tetragonal titanium trialuminide (112) contact to rhombohedral Sr3P2O8(0001) by ML-r2SCAN+rVV10 with HSE06 band edges (remark: this method failed a lab check) -> Ec − EF at the interface 3.16 eV
hexagonal SrPd5(10-10) contact to rhombohedral nickel titanate (0001) by ML-r2SCAN+rVV10 with HSE06 band edges (remark: this method failed a lab check) -> Ec − EF at the interface 1.32 eV
tetragonal pentamolybdenum trisilicide (110) contact to hexagonal cadmium sulfide (11-20) by ML-r2SCAN+rVV10 with HSE06 band edges (remark: this method failed a lab check) -> Ec − EF at the interface 0.01 eV
hexagonal rhenium(10-10) contact to orthorhombic Ag2GeS3(100) by ML-r2SCAN+rVV10 with HSE06 band edges (remark: this method failed a lab check) -> Ec − EF at the interface 0.74 eV
P4/mmm FePt(100) on I-42d CuBSe2(110) by ML-r2SCAN+rVV10 with HSE06 band edges (remark: this method failed a lab check) -> Ec − EF at the interface 1.49 eV
hexagonal BaAg5(0001) contact to cubic calcium oxide (100) by ML-r2SCAN+rVV10 with HSE06 band edges (remark: this method failed a lab check) -> Ec − EF at the interface 2.51 eV
α-Al(100) contact to orthorhombic AlInN2(100) [wurtzite (11-20)] by ML-r2SCAN+rVV10 with HSE06 band edges (remark: this method failed a lab check) -> Ec − EF at the interface 0.30 eV
cubic yttrium monoselenide (100) contact to cubic ruthenium monosilicide (100) by ML-r2SCAN+rVV10 with HSE06 band edges (remark: this method failed a lab check) -> Ec − EF at the interface 0.46 eV
hexagonal NbAu2(10-11) contact to tetragonal silver gallium selenide (110) by ML-r2SCAN+rVV10 with HSE06 band edges (remark: this method failed a lab check) -> Ec − EF at the interface 0.25 eV
P-421c Pd4S(100) on Fm-3m SrTe(100) by ML-r2SCAN+rVV10 with HSE06 band edges (remark: this method failed a lab check) -> Ec − EF at the interface 1.03 eV
orthorhombic nickel monosilicide (001) contact to orthorhombic ruthenium diarsenide (101) by ML-r2SCAN+rVV10 with HSE06 band edges (remark: this method failed a lab check) -> Ec − EF at the interface 0.47 eV
Pnma SrNbO3(100) on Fd-3m Si(111) by ML-r2SCAN+rVV10 with HSE06 band edges (remark: this method failed a lab check) -> Ec − EF at the interface 0.58 eV